| Crystal | Symmetry | Case | Method | Remark | Result |
|---|---|---|---|---|---|
| In0.3125Ga0.6875As0.3125Sb0.6875/AlAs0.1875P0.8125 heterojunction, pseudomorphic on InP(001) | - | - | ML-HSE06+SOC | this method failed a lab check | E_v(In0.3125Ga0.6875As0.3125Sb0.6875) - E_v(AlAs0.1875P0.8125) 1.29 eV |
| ordered Rb0.5K0.5GaO2 | Pbca, orthorhombic | - | ML-HSE | - | predicted bandgap energy 4.79 eV |
| Ca2LaIr | Pnma, orthorhombic | - | ML-vdW-DF-cx | - | E_form -0.35 eV/atom |
| amorphous Fe61Al24Co15 | - | - | ML-r²SCAN | a learned potential made the glass; the modulus is about 15% above a fully relaxed glass's | Young's modulus of elasticity 146 GPa |
| LiH4IO6·H2O | P-1, triclinic | - | ML-r²SCAN | - | electronic contribution to the dielectric constant from r2SCAN 2.70 |
| palladium (Pd) | - | dilute Mn dopant | ML-r²SCAN | - | solution energy referenced to the solute's elemental chemical potential -1.64 eV |
| CaAu6Mg5 | Cmmm, orthorhombic | - | ML-r²SCAN | - | bulk modulus 82 GPa |
| Ti2Ni9Al | P4/mmm, tetragonal | - | ML-r²SCAN | - | Drude plasma frequency 2.42 eV |
| Cs2IClF8 | Immm, orthorhombic | - | ML-r²SCAN | - | m_h 13.4 m₀ |
| amorphous Ge0.31As0.33Te0.36 | - | - | ML-r²SCAN+rVV10 | a learned potential made the glass | volumetric mass density 5.24 g/cc |
| CaLaO2Br | P2_1/c, monoclinic | - | ML-r²SCAN | - | electron band mass 1.04 m₀ |
| NaUO2(BO3) | Pbcm | - | ML-HSE | - | predicted bandgap energy 4.16 eV |
| ordered AgSe0.5S1.5 | Cc, monoclinic | lanthanum substituting for selenium, in the growth that favours it most | ML-r²SCAN with HSE06 band edges | further charges may be stable | defect formation energy at mid-gap 2.00 eV |
| Si0.8125Ge0.1875/Si0.75Ge0.25 heterojunction, pseudomorphic on Si(110) | - | - | ML-HSE06+SOC | this method failed a lab check | E_v(Si0.8125Ge0.1875) - E_v(Si0.75Ge0.25) -0.07 eV |
| Pt3Si4 | R-3m, rhombohedral | - | ML-r²SCAN | - | predicted bandgap energy 0.00 eV |
| amorphous Si73B22Al5 oxide | - | - | ML-r²SCAN+rVV10 | a learned potential made the glass | volumetric mass density 2.14 g/cc |